Machine-learning estimates, not calculations

P63/mmc Os(0001) on I4/mmm NbPd3(001) by ML-r2SCAN+rVV10 -> work of separation 5.59 J/m²
IrGe(101) (Pnma) with a Mg(10-10) (P6_3/mmc) overlayer by ML-r2SCAN+rVV10 -> work of separation 2.43 J/m²
P63/mmc Ta2GaC(0001) on P63/mmc Mo2GaC(0001) by ML-r2SCAN+rVV10 -> work of separation 6.75 J/m²
Ta3B2(100) (P4/mbm) with an In(101) (I4/mmm) overlayer by ML-r2SCAN+rVV10 -> work of separation 2.73 J/m²
ZnF2(100) (P4_2/mnm) with a Si3Ge(112) (P-4m2) [diamond structure (110)] overlayer by ML-r2SCAN+rVV10 -> work of separation 1.55 J/m²
ScPO4(100) (I4_1/amd) with a Cu(111) (Fm-3m) overlayer by ML-r2SCAN+rVV10 (remark: this method failed a lab check: work of separation) -> work of separation 0.64 J/m²
Ba2SnO4(001) (I4/mmm) with a V5Si3(100) (I4/mcm) overlayer by ML-r2SCAN+rVV10 (remark: this method failed a lab check: work of separation) -> work of separation 1.52 J/m²
R-3m Bi(01-12) on P21/c NdPO4(010) by ML-r2SCAN+rVV10 (remark: this method failed a lab check: work of separation) -> work of separation 0.24 J/m²
P41212 TeO2(110) on P3221 SiO2(10-11) by ML-r2SCAN+rVV10 -> work of separation 2.51 J/m²
IrGe4(10-11) (P3_121) with an InTe(100) (Fm-3m) overlayer by ML-r2SCAN+rVV10 -> work of separation 0.93 J/m²
SrH2(100) (Pnma) with a Bi(01-12) (R-3m) overlayer by ML-r2SCAN+rVV10 (remark: this method failed a lab check: work of separation) -> work of separation 0.6 J/m²
Ca2Si(011) (Pnma) with a Nb5Si3(100) (I4/mcm) overlayer by ML-r2SCAN+rVV10 (remark: this method failed a lab check: work of separation) -> work of separation 1.98 J/m²
GeSb2Te4(0001) (R-3m) with a Rb2CaH4(001) (I4/mmm) overlayer by ML-r2SCAN+rVV10 -> work of separation 0.19 J/m²
ScN(100) (Fm-3m) with a Ru(0001) (P6_3/mmc) overlayer by ML-r2SCAN+rVV10 (remark: this method failed a lab check: work of separation) -> work of separation 2.17 J/m²
MgPd(110) (Pm-3m) with a Ni3P(110) (I-4) overlayer by ML-r2SCAN+rVV10 -> work of separation 2.52 J/m²
Yb(100) (Fm-3m) with a ZrPtGe(100) (Pnma) overlayer by ML-r2SCAN+rVV10 -> work of separation 2.88 J/m²
interface between TiN(001) and orthorhombic perovskite-type CaZrO3(001) by ML-r2SCAN+rVV10 (remark: this method failed a lab check: a work of adhesion's change between two substrates) -> work of separation 1.25 J/m²
Cu2HgSiTe4(001) (I-42m) with a TiAl3(001) (I4/mmm) overlayer by ML-r2SCAN+rVV10 (remark: this method failed a lab check: work of separation) -> work of separation 1.84 J/m²
LaRh(010) (Cmcm) with a PdCoO2(01-12) (R-3m) overlayer by ML-r2SCAN+rVV10 -> work of separation 2.33 J/m²
Pt3Ge(211) (I4/mcm) with a Pd(111) (Fm-3m) overlayer by ML-r2SCAN+rVV10 -> work of separation 3.43 J/m²
Pa-3 PdSb2(111) on P63mc BeO(0001)A by ML-r2SCAN+rVV10 (remark: this method failed a lab check: work of separation) -> work of separation 0.77 J/m²
Fd-3m MgAl2O4(100) on Immm K2PtS2(001) by ML-r2SCAN+rVV10 -> work of separation 0.7 J/m²
MnTiO3(0001) (R-3) with an In4Te3(010) (Pnnm) overlayer by ML-r2SCAN+rVV10 -> work of separation 0.62 J/m²
I4/mmm K2UO4(001) on Ima2 Ba2In2O5(100) by ML-r2SCAN+rVV10 -> work of separation 0.87 J/m²
P-3m1 SiTe2(0001) on C2/m Sc2Si2O7(110) by ML-r2SCAN+rVV10 (remark: this method failed a lab check: work of separation) -> work of separation 0.29 J/m²
Fm-3m LaSb(100) on Pm-3m MgPd(110) by ML-r2SCAN+rVV10 -> work of separation 1.42 J/m²
Mo3Al2C(100) (P4_132) with a TiSi2(010) (Cmcm) overlayer by ML-r2SCAN+rVV10 -> work of separation 4.28 J/m²
SnTe(100) (Fm-3m) with a V3S(110) (I-42m) overlayer by ML-r2SCAN+rVV10 (remark: this method failed a lab check: work of separation) -> work of separation 1.66 J/m²
MgTa2O6(101) (P4_2/mnm) with a Na2Se(110) (Fm-3m) overlayer by ML-r2SCAN+rVV10 -> work of separation 0.73 J/m²
PbTiO3(100) (P4mm) with a BiInO3(010) (Pna2_1) overlayer by ML-r2SCAN+rVV10 -> work of separation 1.55 J/m²
Cmcm BaPd(010) on Fm-3m LiI(111) by ML-r2SCAN+rVV10 (remark: this method failed a lab check: work of separation) -> work of separation 0.58 J/m²
LaRh2(100) (Fd-3m) with a K(110) (Im-3m) overlayer by ML-r2SCAN+rVV10 -> work of separation 1.02 J/m²